ML estimates for known or invented materials (not first-principles results):

[ML-r2SCAN] Pr3Mg3RhGaAl in Cmce: Q_LSP (−ε′/ε″) at 633 nm = 0.22
[ML-r2SCAN] monoclinic Y4Ni2Al5 in P2/m: Q_LSP (−ε′/ε″) at 633 nm = 0.29
[ML-r2SCAN] tetragonal Zr2PdPt in I4/mmm: Q_LSP (−ε′/ε″) at 633 nm = 0.55
[ML-r2SCAN] monoclinic Nb3Pt4Ga2 in C2/m: Q_LSP (−ε′/ε″) at 633 nm = 0.02
[ML-r2SCAN] hexagonal La3Y6In3Cu2Ag4 in P-62m: Q_LSP (−ε′/ε″) at 633 nm = 0.29
[ML-r2SCAN] Ca2Ni3PtSn4 in P-4m2: Q_LSP (−ε′/ε″) at 633 nm = 0.62
[ML-r2SCAN+rVV10] monoclinic Sr3AgSe in C2/m: Q_LSP (−ε′/ε″) at 633 nm = 0.55
[ML-r2SCAN] orthorhombic Pd6Au5As in Immm: Q_LSP (−ε′/ε″) at 633 nm = 0.42
[ML-r2SCAN] cubic YAu2 in Fd-3m: Q_LSP (−ε′/ε″) at 633 nm = 0.27
[ML-r2SCAN] orthorhombic Tb4Te3S in Cmmm: Q_LSP (−ε′/ε″) at 633 nm = 0.24
[ML-r2SCAN] tetragonal Y2PdSe2 in I4/mmm: Q_LSP (−ε′/ε″) at 633 nm = 0.02
[ML-r2SCAN] monoclinic MgPd3Sn in C2/c: Q_LSP (−ε′/ε″) at 633 nm = 0.83